Calculated results with some random noise added

Formula	Space group	Case	Theory	Remark	Migration barrier (along [0 0 1]) [eV]
TiO2	P42/mnm	Hf migration by the interstitial mechanism, rutile, charge +4	approximate DFT-HSE06	In r2SCAN a form with the displaced host atom further from the guest, or the host further rearranged, lies up to 0.6 eV below the lowest compact form	1.73